Machine-learning estimates for real and hypothetical materials:

- monoclinic C3 Sc1 Ta3 (#11): ML-r2SCAN energy of the lowest plasmon mode 22.1 eV
- Ti4GeC2Se (P-6m2): ML-r2SCAN energy of the lowest plasmon mode 19.7 eV
- trigonal Ga3 Pt1 Sc2 (#156): ML-r2SCAN energy of the lowest plasmon mode 14.7 eV
- trigonal Ba1 Bi3 S8 (#156): ML-r2SCAN energy of the lowest plasmon mode 13.9 eV